# Learned estimates of DFT results for real and hypothetical materials

Ti3C2Cl2–single-layer MoS2 interface by ML-r2SCAN+rVV10 → unrelaxed interfacial cleavage energy 0.3 J/m2
Sn(100)–single-layer Sb2Te3 interface by ML-r2SCAN+rVV10 → unrelaxed interfacial cleavage energy 0.4 J/m2
monolayer PtS2 on NbC(100) by ML-r2SCAN+rVV10 → unrelaxed interfacial cleavage energy 1.1 J/m2
ZrC(100)–single-layer ZrNCl interface by ML-r2SCAN+rVV10 → unrelaxed interfacial cleavage energy 0.5 J/m2
Zn(10-10)–single-layer SnS interface by ML-r2SCAN+rVV10 → unrelaxed interfacial cleavage energy 0.5 J/m2
Ru(10-11)–single-layer PtTe2 interface by ML-r2SCAN+rVV10 → unrelaxed interfacial cleavage energy 2.1 J/m2
Ir(110)–single-layer HfS2 interface by ML-r2SCAN+rVV10 → unrelaxed interfacial cleavage energy 2.1 J/m2
Au(111)–single-layer GeS interface by ML-r2SCAN+rVV10 → unrelaxed interfacial cleavage energy 0.8 J/m2